* NbC/ZnO(10-10) interface: ML-r²SCAN with HSE06 band edges (remark: this method failed a lab check) electron barrier -0.10 eV